Surrogate-model predictions

InGaZnO4 [P2/m], interstitial In complexed with an Y substitutional on Ga, ordered alloy structure
functional: estimated HSE06
binding energy E_b (isolated defects minus complex) for Y_Ga (q = 0) + In_i (q = +1) ⇌ (Y_Ga–In_i) (q = +1): 0.3 eV

CuAu-I ordered In0.5Ga0.5As [P-4m2], Ca substitutional on Ga complexed with a Ca substitutional on Ga, ordered alloy structure
functional: ML-estimated HSE06
binding energy E_b (isolated defects minus complex) for Ca_Ga (q = -1) + Ca_Ga (q = -1) + 2 h⁺ ⇌ (Ca_Ga–Ca_Ga) (q = 0): -0.09 eV

diamond cubic Si [Fd-3m], Ga on Si's site next to Pd on Si's site
functional: estimated HSE06
binding energy E_b (isolated defects minus complex) for Ga_Si (q = -1) + Pd_Si (q = 0) ⇌ (Ga_Si–Pd_Si) (q = -1): 0.38 eV

alpha-quartz SiO2 [P3_221], interstitial O complexed with an Al substitutional on Si
functional: ML-predicted HSE06
remark: shallow levels aren't counted
acceptor ionization energy (0/-): 2.78 eV

monoclinic ZrO2 [P2_1/c], Ti substitutional on Zr complexed with a Ta substitutional on Zr
functional: estimated HSE06
binding energy E_b (isolated defects minus complex) for Ta_Zr (q = +1) + Ti_Zr (q = +1) ⇌ (Ta_Zr–Ti_Zr) (q = +2): -0.1 eV

α-Al2O3 [R-3c], Fe on Al's site next to Sc on Al's site
functional: ML-estimated HSE06
binding energy E_b (isolated defects minus complex) for Fe_Al (q = 0) + Sc_Al (q = 0) ⇌ (Fe_Al–Sc_Al) (q = 0): 0.14 eV

AlN [P63mc], Li migration by the vacancy mechanism, wurtzite, on Al's site, paired with a vacancy of Al, charge -5
functional: estimated r²SCAN
migration barrier: 2.08 eV

cubic Y2O3 [Ia-3], F on O's site next to interstitial C
functional: ML-HSE06
binding energy E_b (isolated defects minus complex) for F_O (q = -1) + C_i (q = -2) ⇌ (F_O–C_i) (q = -3): 0.68 eV

ZnO, Na substitutional on Zn complexed with a Lu substitutional on Zn
functional: ML-HSE06
binding energy E_b (isolated defects minus complex) for Lu_Zn (q = +1) + Na_Zn (q = -1) ⇌ (Lu_Zn–Na_Zn) (q = 0): 0.51 eV

4H-SiC, O substitutional on C complexed with a N substitutional on Si
functional: ML-predicted HSE06
binding energy E_b (isolated defects minus complex) for N_Si (q = 0) + O_C (q = 0) ⇌ (N_Si–O_C) (q = 0): 3.01 eV

rhombohedral LaAlO3, Na at an interstitial site complexed with a Ge substitutional on La
functional: ML-predicted HSE06
binding energy E_b (isolated defects minus complex) for neutral defects: 2.79 eV

GaSb [F-43m], F migration by the interstitial mechanism, zinc-blende, charge -1
functional: surrogate r²SCAN
migration barrier: 0.86 eV